Machine-learning estimates, not calculations

When α-Li2O(111) on top of trigonal SrMg2Sb2(0001) is calculated with ML-r²SCAN+rVV10, the interfacial work of separation is 0.66 J m-2.